Output of a DFT surrogate for materials that may not exist:

Sn4Si5O18 (P3, #143) by ML-r²SCAN → compression modulus 59 GPa